Task: estimate the ML-DFT (r2SCAN) result for Cd2Ta2O7 (Ima2).
Answer: distance to the next conduction band 1.60 eV

Q: What does ML-DFT (r2SCAN) give for Nd₂Mg₂Fe₂PdO₉ (P1̄)?
A: The distance to the next conduction band is 0.20 eV.

Task: estimate the ML-DFT (r2SCAN) result for Sr₂BeSi₂O₇ (P4̄2₁m).
Answer: distance to the next conduction band 1.42 eV

Task: estimate the ML-DFT (r2SCAN) result for YNO4 (C2/m).
Answer: distance to the next conduction band 0.30 eV

Q: What does ML-DFT (r2SCAN) give for TmCrB₄ (Pbam)?
A: The distance to the next conduction band is 0.05 eV.

Task: estimate the ML-r2SCAN+rVV10 result for Pb₂₈H₂₂Cl₄N₂Pt (P1̄).
Answer: distance to the next conduction band 0.21 eV

Q: What does ML-DFT (r2SCAN) give for BaMgPdF₆ (Aea2)?
A: The distance to the next conduction band is 0.04 eV.

Task: estimate the ML-r2SCAN+rVV10 result for Cs₅BPb₂I₈Br₄ (P2₁).
Answer: distance to the next conduction band 0.11 eV

Task: estimate the ML-r2SCAN+rVV10 result for Na₆Mg₂Zn₃Sb₃H₇ (C222).
Answer: distance to the next conduction band 0.22 eV

Task: estimate the ML-DFT (r2SCAN) result for Pb₂Ga₄SiO₁₀ (Fdd2).
Answer: distance to the next conduction band 0.13 eV

Q: What does ML-DFT (r2SCAN) give for Rb₃Li₃HfTi₂O₉ (Cc)?
A: The distance to the next conduction band is 0.07 eV.

Q: What does ML-r2SCAN+rVV10 give for C₁₀H₆N₂Se₆Pu₂ (P2₁/m)?
A: The distance to the next conduction band is 0.01 eV.